Within ML-r²SCAN, orthorhombic GaRu2Y2 [Immm] is found to have a lowest plasma frequency of 3.10 eV. monoclinic Fe2As3S [Pm] was studied in ML-r²SCAN, where its lowest plasma frequency equals 1.05 eV. Within ML-r2SCAN with HSE06 band edges, a WB2 contact to 6H-SiC(000-1) (remark: this method failed a lab check) is found to have a hole barrier of 2.43 eV. cubic monobasic lead sulfate [I2_13] (temp. 300 K) was studied in ML-r²SCAN, where its lattice thermal conductivity equals 0.69 W/(m K). Within ML-r²SCAN, monoclinic Bi2Ra3O6 [C2] is found to have an electron Frohlich coupling of 3.65. tetragonal CuYOSe [P4/nmm] was studied in ML-r²SCAN, where its hole polaron mass equals 1.32 m_e. monoclinic Cd5Na6Rb4Te5Se5 [C2/c] was studied in ML-HSE, where its estimated least direct gap with spin-orbit coupling equals 2.04 eV. Cs6InAgTe11 [Cc] (at 300 K) was studied in ML-r2SCAN+rVV10, where its tunnelling percent of conductivity equals 35.0. Hf6ZnSb [P4/mmm] was studied in ML-r²SCAN, where its estimated band gap with spin-orbit coupling equals 0.00 eV. Within ML-r²SCAN, monoclinic Cr5FrS8 [C2/m] is found to have a zero point energy of 44.1 meV/atom. Sr4AlSe3F9 [R-3m] was studied in ML-r²SCAN, where its volume equals 17.2 Å³/atom. tetragonal Ca2Sr2Ba2Se3S3 [I-4] was studied in ML-r2SCAN+rVV10, where its universal anisotropy index equals 0.58. Within ML-r2SCAN+rVV10, amorphous Se-Sb-Te (43 at.% Sb and 10 at.% Te, balance Se) (remark: a learned potential made the glass) is found to have a mean coordination of 2.6. Li2AcPd3 [P6/mmm] was studied in ML-r²SCAN, where its interband ε2 (1.25 eV) equals 21.3. Within ML-r²SCAN, Ti2CaO6 [P-31m] (at 300 K) is found to have a median free path (heat carriers) of 14.0 nm. tetragonal SnRaNa2Se4 [I-42m] was studied in ML-r2SCAN+rVV10 shifted to the HSE06 gap, where its refractive index at 589 nm (across c) equals 2.45. Within ML-r²SCAN, tetragonal Ta3Nb2 [I4/mmm] is found to have a hydrostatic bulk modulus of 194 GPa. tetragonal Ta2Ir2Mg3K7O12F9 [P4/nmm] was studied in ML-r²SCAN, where its magnetic moment equals 0.001 μB/atom. Within ML-r²SCAN, tetragonal Sn3Pt4 [I4/mmm] is found to have an elastic constant (C66) of 60.8 GPa. orthorhombic BiPd3Sb [Immm] was studied in ML-r²SCAN, where its lowest plasmon equals 13.3 eV. Within ML-r²SCAN, Pd3Ru4Y [Immm] is found to have an interband ε2 (5 eV) of 7.17. trigonal Cu3ScLa [P321] was studied in ML-r²SCAN, where its interband ε2 (5 eV) equals 5.83. Within ML-r2SCAN+rVV10 and HSE06, triclinic B8H10MnN12 [P-1] is found to have a reflectance below the gap of 0.077. triclinic CuHgTe2O6 [P1] was studied in ML-r²SCAN, where its density equals 6.85 g/cm³. Within ML-r²SCAN, hexagonal DyCaAsO [P6_3mc] is found to have a vibrational free energy (1000 K) of -356 meV/atom. orthorhombic BaVBF10 [Pnma] was studied in ML-HSE, where its estimated band gap with spin-orbit coupling equals 4.86 eV. Within ML-r²SCAN, SrAg7Zn5 [Imm2] is found to have a transverse sound speed of 1.69 km/s. orthorhombic Cs2AgLaAl2O6 [Pbcm] was studied in ML-r²SCAN, where its estimated least direct gap slope with log volume equals -2.59 eV. trigonal Ir4MnLa2B3 [P-3] was studied in ML-r²SCAN, where its log moment slope with log volume equals 0.61. C21H14F2O [P21] was studied in ML-r2SCAN+SOC, where its conduction spin splitting equals 0.0 meV. Within ML-r2SCAN+rVV10, amorphous Zr29.3Li10.4La3.5O32.4N24.4 (remark: a learned potential made the glass) is found to have a mean coordination of the cations of 5.55. Within ML-r²SCAN, PdAg2 [C2/m] is found to have a plasmonic quality −ε1/ε2 at 633 nm of 0.49.